Estimates, from a fitted model

Columns: ML-estimated band gap [eV]; ML-estimated volume modulus [GPa]; ML-estimated melting point [K]
PrMg2VN4 2.23 120 1894
HoCo0.28Cr0.72O3 2.51 190 2282
YIO 4.64 38 1705
Ga1.15Sb0.85Te0.15 0.70 57 949
La0.99Nd0.01H3 1.89 70 1309
Ba4MgBe3SbF13 4.55 54 1172
Cs0.8K0.2GeI3 1.62 13 686
Cu2HgGeS1.64Se2.36 (space group Pmn2_1) 1.06 69 1078